KUTlNi2S4 (P4/mmm); ML-DFT-HSE06; estimated band gap E_g: 0.70 eV
MnP3O7F4 (C2); ML-DFT-HSE06; estimated band gap E_g: 3.22 eV
Cs5Ba5Tl5I12Br8 (Pm); ML-DFT-HSE06; estimated band gap E_g: 4.01 eV
Rb2AsOF5 (I4mm); ML-DFT-HSE06; estimated band gap E_g: 5.49 eV